Machine-learning estimates:

When Cd5V3O25As6 (space group C2/c) is calculated with ML-r²SCAN+U shifted to the HSE06 gap, the Abbe number is 31.1.

We ran ML-r²SCAN+U shifted to the HSE06 gap on MgV4O9 (space group P4/n) and found that its Abbe number is 29.4.

When Pa2Sr2O7 (space group P2_1/m) is calculated with ML-r²SCAN shifted to the HSE06 gap, the Abbe number is 38.1.

When EuGeP2O8 (space group C2/m) is calculated with ML-r²SCAN shifted to the HSE06 gap, the Abbe number is 34.5.

When FeSc25O39 (space group P1) is calculated with ML-r²SCAN+U shifted to the HSE06 gap, the Abbe number is 39.1.

We ran ML-r²SCAN shifted to the HSE06 gap on Sr2MgC2O6 (space group C2/m) and found that its Abbe number is 56.5.

When SrC2 (space group C2/c) is calculated with ML-r²SCAN shifted to the HSE06 gap, the Abbe number is 25.7.

We ran ML-r²SCAN shifted to the HSE06 gap on Sr2BiTaO6 (space group R-3) and found that its Abbe number is 19.0.

We ran ML-r²SCAN shifted to the HSE06 gap on RbAuI4O12 (space group C2) and found that its Abbe number is 19.7.

When ordered MgTe0.75S0.25 (space group Pmn2_1) is calculated with ML-r²SCAN+rVV10 shifted to the HSE06 gap, the Abbe number is 14.2.

When Sb10H10Cl10Pd3N2 (space group P-1) is calculated with ML-r²SCAN+rVV10 shifted to the HSE06 gap, the Abbe number is 7.3.

We ran ML-r²SCAN+rVV10 shifted to the HSE06 gap on NaMgLaBr6 (space group P-31c) and found that its Abbe number is 33.8.

We ran ML-r²SCAN shifted to the HSE06 gap on AuNa2RbO2 (space group Pnnm) and found that its Abbe number is 17.8.

We ran ML-r²SCAN shifted to the HSE06 gap on ScSm3SiS7 (space group P6_3) and found that its Abbe number is 9.4.

When LiTl2AsBr6 (space group R-3) is calculated with ML-r²SCAN+rVV10 shifted to the HSE06 gap, the Abbe number is 11.4.

We ran ML-r²SCAN shifted to the HSE06 gap on Ti2K6O7 (space group P-1) and found that its Abbe number is 37.6.

We ran ML-r²SCAN+rVV10 shifted to the HSE06 gap on ZnCaKBr5 (space group C2/c) and found that its Abbe number is 33.5.

We ran ML-r²SCAN+rVV10 shifted to the HSE06 gap on LaBi3O4Cl4 (space group Pmm2) and found that its Abbe number is 23.1.

When Sr6BaPoB6O18 (space group R-3) is calculated with ML-r²SCAN shifted to the HSE06 gap, the Abbe number is 35.6.

When AmNi2NaF8 (space group I422) is calculated with ML-r²SCAN shifted to the HSE06 gap, the Abbe number is 53.2.

When Y2Li2Cl3NO (space group P212121) is calculated with ML-r²SCAN+rVV10 shifted to the HSE06 gap, the Abbe number is 28.9.

We ran ML-r²SCAN+rVV10 shifted to the HSE06 gap on C8H12Br2S (space group C2/c) and found that its Abbe number is 23.3.

When Co2NiCaO6 (space group P4_2/m) is calculated with ML-r²SCAN shifted to the HSE06 gap, the Abbe number is 6.3.

We ran ML-r²SCAN shifted to the HSE06 gap on AlKRb2H6 (space group Fm-3m) and found that its Abbe number is 27.5.